ML-r2SCANh gives RaMoON$_2$ (Pna2$_1$) an electronic permittivity of 6.48.